FeRuPd2 [I4/mmm] | ML-DFT-r2SCAN | total density of states (TDOS) at EF 0.72 per eV per atom